Machine-learning estimates for possibly hypothetical materials (not calculations)

When ZnS(001) contacted by RuGa is calculated with ML-r2SCAN with HSE06 band edges (remark: this method failed a lab check), the φBn is 1.44 eV.